Predictions of a model fitted to DFT:

molybdenum(110)/single-layer gallium selenide
functional: ML-r²SCAN+rVV10 with HSE06 band edges
remark: this method failed a lab check
Schottky barrier to the conduction band: 0.95 eV

Co0.65B0.18Si0.11Zr0.06 glass
functional: ML-r²SCAN
remark: a learned potential made the glass
density (d): 7.71 g/cm³

Sr2Be2Sb2O(0001) surface (space group P63/mmc, No. 194), from the bulk band edges
functional: ML-r²SCAN
VBM depth below vacuum: 3.45 eV

La9In2GaO18 (space group Ia-3, No. 206)
functional: ML-r²SCAN, without spin-orbit coupling, over all directions
conduction-band effective mass: 0.54 m0

amorphous SiTiOx (Si:Ti = 86:14)
functional: ML-r²SCAN+rVV10
remark: a learned potential made the glass
elastic modulus (E): 63 GPa

BaLi2SiTe4(010) surface (space group I222, No. 23)
functional: an ML model of the study of adsorption in HSE06 (starting from r²SCAN's structures)
NH3 adsorption energy (HSE06): -0.83 eV

Nb3Te contact on α-Ga2O3(0001)
functional: ML-r²SCAN with HSE06 band edges
remark: this method failed a lab check
Schottky barrier to the conduction band: 0.61 eV

BeCu contact on cadmium selenide (0001)
functional: ML-r²SCAN
interface energy: 0.87 J/m²

Sb (space group R-3m), dilute Sn solute
functional: ML-r²SCAN+rVV10
E_sol relative to the pure solute element: 0.05 eV

amorphous Sn0.5Zn0.45W0.05O1.6
functional: ML-r²SCAN+rVV10
remark: a learned potential made the glass
elastic modulus (E): 112 GPa

orthorhombic zirconium monosilicide (001)/cubic calcium selenide (100)
functional: ML-r²SCAN+rVV10
remark: this method failed a lab check
interfacial work of separation: 0.85 J/m²

cementite-type Cr3C(010)/tetragonal K2MgH4(001), lattice match 2
functional: ML-r²SCAN+rVV10 with HSE06 band edges
remark: this method failed a lab check
Schottky barrier to the conduction band: 0.87 eV

Al35N36H3 (space group P3m1), (11-20) surface
functional: ML-r²SCAN
VBM depth below vacuum: 5.29 eV

beta-zirconium nitride chloride
functional: ML-r²SCAN+rVV10
predicted band-gap energy: 2.10 eV

niobium-germanium contact on CdZnTe2(110)
functional: ML-r²SCAN
interface energy: 0.92 J/m²

Rb3NbO4 (space group F-43m, No. 216)
functional: ML-HSE
predicted band-gap energy: 4.93 eV